Estimates, from a fitted model

For each compound: ML-estimated band gap [eV]; ML-estimated thermal conductivity [W/mK]
AuAgSF is 1.70 1.1
Ba5Tl0.6In3.4Te4S7 is 2.13 0.56
GeP3N4Cl7 is 4.57 1.7
triclinic Bi3.63RuS0.37O4 (P1) is 1.20 0.9
Eu0.97Pb0.03S is 1.67 2.8
SnH5CI1.93Br1.07N2 is 1.82 1.1
Cr5NaS8 is 1.08 2.4
K2GeAu4Se4 is 1.80 0.54
Ba7Mg9H32 is 3.53 3.6
Er2Rb4SiS7 is 3.26 0.8
thiospinel Co2FeS4 is 0.34 5.2
Li3.88Ag0.12Fe2O5 is 2.10 5.2
Ca2InBiSe5 is 1.66 0.71
FeC0.38Ge0.02Co1.4O4 is 1.90 4.8
MoNiDyLiO6 is 2.20 2.2
Nb2K3AsS11 is 2.06 1.1
Ge0.05Al0.95P is 2.34 25
Hf0.25Re0.75NCl0.7 is 1.79 9
Ag3SBr0.48I0.52 is 1.02 0.24
Zn0.5Mg0.5WO4 is 4.03 3.0
CsCr0.6W1.4O6 is 2.29 1.4
LiSbV2O8 is 2.51 3.2
GaAs0.78P0.22 is 1.70 13
Ba0.7Fe0.3ZnBO3F is 3.36 2.0